Estimated by a model fitted to DFT

Calculations on Ge on Zr's site next to Ta on Hf's site in HfZrO4 (space group Pc) (an ordered alloy) with estimated HSE06 (remark: shallow levels aren't counted) yield a charge-state transition level (3-/2-) referenced to the VBM of 5.28 eV.

With ML-estimated HSE06, we obtain for a Mg–Si defect pair (Mg_Zr–Si_O) in monoclinic zirconia (remark: shallow levels aren't counted) a charge-state transition level (4-/3-) referenced to the VBM of 4.01 eV.

With ML-HSE06, we obtain for a Ga–Lu defect pair (Ga_Al–Lu_Al) in wurtzite aluminum nitride (space group P63mc) (remark: shallow levels aren't counted) a charge-state transition level (0/1+) referenced to the VBM of 0.05 eV.

With surrogate HSE06, we obtain for Pd on Si's site next to interstitial N in diamond cubic Si (space group Fd-3m) (remark: shallow levels aren't counted) a charge-state transition level (1-/0) referenced to the VBM of 0.75 eV.

With estimated HSE06, we obtain for a Cu–Li defect pair (Cu_i–Li_i) in baddeleyite-type hafnium oxide (remark: shallow levels aren't counted) a charge-state transition level (3+/4+) referenced to the VBM of 0.46 eV.

Calculations on a Mn–vacancy defect pair (Mn_Mo–V_Mo) in 2H-molybdenum disulfide (space group P63/mmc) with ML-HSE06 (remark: shallow levels aren't counted) yield a charge-state transition level (3-/2-) referenced to the VBM of 1.43 eV.